Estimated by a model fitted to DFT

{"formula": "bixbyite In2O3", "sg": "Ia-3", "case": "beryllium incorporated on the indium sublattice paired with tin incorporated on the indium sublattice (Be_{In}–Sn_{In})", "xc": "surrogate HSE06 hybrid DFT", "remark": "shallow levels aren't counted", "trap level E_t − E_v (1+/0) [eV]": 0.86}